Estimates, from a fitted model

# ML-estimated Debye temperature [kelvin]; ML-estimated hardness [gigapascals]; ML-estimated thermal conductivity [W/(cm K)]; ML-estimated linear expansion coefficient [10⁻⁶ K⁻¹]
Mg2.9Hg0.1Sb0.995Bi0.995Te0.01: 190 0.69 0.011 20.3
Co2 Ge4 Pd2 Ti2 Zr1: 393 8 0.033 10.7
Ir2 Rb1 S6 (Fd$\bar{3}$m): 255 5.3 0.061 12.4
BiCrMoO0.86F0.14 (P4/nmm): 215 4.4 0.033 11.3
Ce1 Si13: 501 7.4 0.14 7.4
SrGe6: 281 3.2 0.060 14.9
TmNSb: 236 5.8 0.12 11.4
LaFeGe2.8Si0.2: 310 4.2 0.11 14.7
InSb$_{0.85}$P$_{0.15}$: 211 2.8 0.042 5.3
Na6GaF9: 413 1.5 0.033 29.3
Cd2 Ni1: 235 2.9 0.72 17.6
MgSi2: 462 5.0 0.15 10.0
Cd1 Mn6 Sn6: 296 3.3 0.075 18.4
Ba$_{0.85}$Ir$_{2.4}$Pt$_{1.6}$As$_{12}$: 297 7.8 0.043 8.3
Er1 Ti1 Zr1: 234 1.7 0.12 8.6
Nb2Pd3S2: 246 4.6 0.035 11.2